Surrogate-model predictions

crystal, space group, case, functional, remark, result
α-GaN, -, interstitial Cl next to interstitial Mn, ML-HSE06, shallow levels aren't counted, (+2/+1) level measured from the valence band maximum 1.81 eV
"Hf0.5Zr0.5O2 in hafnia's polar orthorhombic form, with Hf and Zr in alternate (001) planes", -, nearest-neighbour configuration of a single Fe atom replacing Hf and one C atom in place of a host O atom, surrogate HSE06, shallow levels aren't counted, transition level above valence band (+6/+5) 0.34 eV
4H-SiC, P63mc, Be_C-F_Si pair, ML-HSE06, shallow levels aren't counted, energy of the 0/-1 transition above the valence band top 1.64 eV
theta-Al2O3, -, P replacing an O atom paired with a vacancy on the Al site, ML-HSE06, shallow levels aren't counted, ε(0/-1) − E_V 3.15 eV
CaF2, Fm-3m, Ga on F's site next to Y on Ca's site, ML-estimated HSE06, shallow levels aren't counted, (0/-2) level measured from the valence band maximum 9.08 eV
cubic diamond (C), -, S on C's site next to interstitial F, ML-HSE06, shallow levels aren't counted, transition level above valence band (0/-1) 4.56 eV
m-HfO2, -, complex of an Ag_Hf substitution and substitutional Zr on the Hf sublattice, ML-predicted HSE06, shallow levels aren't counted, +1/0 level relative to the VBM 0.46 eV
wurtzite AlN, -, Fe_Al-Li_i pair, estimated HSE06, shallow levels aren't counted, 0/-1 thermodynamic level (from VBM) 5.52 eV
h-BN, -, nearest-neighbour pair of C at a site normally held by N and a single Y atom replacing B, ML-predicted HSE06, shallow levels aren't counted, thermodynamic charge transition level (+3/+2) from the valence band 0.04 eV
beta-Si3N4, -, complex of an interstitial Cr atom and Br substituting for N at nearest-neighbour separation, surrogate HSE06, shallow levels aren't counted, -1/-2 ionization level above the VBM 5.33 eV
ZnTe, F-43m, Te vacancy next to a vacancy on the Zn site, ML-predicted HSE06, shallow levels aren't counted, transition level for 0/-2 relative to the VBM 1.61 eV
β-Ga2O3, -, In occupying one Ga site directly beside one Se atom in place of a host O atom, ML-estimated HSE06, shallow levels aren't counted, E(+4/+2) − E_VBM 0.66 eV
bixbyite Sc2O3, -, 1NN complex of interstitial Cr with an extra Cl atom between lattice sites, ML-predicted HSE06, shallow levels aren't counted, ε(-1/-2) above the valence band maximum 5.6 eV
"zircon, ZrSiO4", -, Hf_Zr-Y_Zr complex, surrogate HSE06, shallow levels aren't counted, -1/-2 charge-state transition energy above the VBM 6.39 eV
α-quartz SiO2, P3221, F replacing an O atom paired with a C_i interstitial, surrogate HSE06, shallow levels aren't counted, location of ε(0/-1) above the valence band edge 4.39 eV
α-BeO, -, F_i defect with one Fe atom in an interstitial position as its nearest neighbour, surrogate HSE06, shallow levels aren't counted, thermodynamic charge transition level (+3/+2) from the valence band 0.14 eV
sinoite (Si2N2O), -, Y at a Si site beside a S atom occupying a N site, ML-HSE06, shallow levels aren't counted, ε(+2/+1) referenced to the valence band edge 0.02 eV
rutile SnO2, -, substitutional carbon on the oxygen sublattice paired with an iron interstitial, ML-HSE06, shallow levels aren't counted, thermodynamic charge transition level (+4/+2) from the valence band 1.56 eV
baddeleyite (ZrO2), -, complex of nitrogen at an oxygen site and interstitial copper, ML-estimated HSE06, shallow levels aren't counted, location of ε(0/-2) above the valence band edge 4.9 eV
α-SnO, P4/nmm, indium at a tin site paired with a sodium atom occupying a tin site, ML-predicted HSE06, shallow levels aren't counted, energy of the 0/-1 transition above the valence band top 0.11 eV
rutile TiO2, P42/mnm, nearest-neighbour pair of Se at a site normally held by O and Cu at a site normally held by Ti, ML-estimated HSE06, shallow levels aren't counted, transition level above valence band (+1/-1) 1.32 eV
tetragonal SrTiO3, -, La_Sr-Te_O pair, ML-estimated HSE06, shallow levels aren't counted, ε(+8/+7) referenced to the valence band edge 0.29 eV
InGaZnO4, P2/m, "Sr on In's site next to W on In's site, an ordered alloy", estimated HSE06, shallow levels aren't counted, transition level for +2/+1 relative to the VBM 2.4 eV
quartz-type GeO2, -, nearest-neighbor pair of La replacing a Ge atom and substitutional C on the O sublattice, estimated HSE06, shallow levels aren't counted, transition level above valence band (-1/-2) 5.04 eV
α-Ge, -, nearest-neighbor pair of a K_i interstitial and As replacing a Ge atom, surrogate HSE06, shallow levels aren't counted, transition level for +2/0 relative to the VBM 0.56 eV
bulk 2H-WS2, -, N_i defect next to the Na interstitial, estimated HSE06, shallow levels aren't counted, transition level above valence band (+1/0) 0.28 eV
C-type Y2O3, -, complex of nitrogen replacing an oxygen atom and titanium on the yttrium site, estimated HSE06, shallow levels aren't counted, ε(+1/0) above the valence band maximum 1.99 eV
zinc-blende SiGe, -, "N_Si-Sn_Ge complex, an ordered alloy", surrogate HSE06, shallow levels aren't counted, ε(0/-1) above the valence band maximum 0.73 eV
zinc-blende ZnS, -, Cu interstitial directly beside one C atom in an interstitial position, ML-predicted HSE06, shallow levels aren't counted, "0/-1 level, VBM-referenced 2.13 eV"
bulk 2H-WSe2, -, Re_W substitutional defect next to the Fe-on-W substitution, surrogate HSE06, shallow levels aren't counted, ε(+1/-1) referenced to the valence band edge 0.64 eV
MgO, Fm-3m, complex of arsenic on the oxygen site and a gallium atom occupying a magnesium site, ML-HSE06, shallow levels aren't counted, energy of the +6/+4 transition above the valence band top 0.1 eV
bixbyite In2O3, Ia-3, Ga_In-Sc_In pair, estimated HSE06, shallow levels aren't counted, ε(+1/0) above the valence band maximum 0.52 eV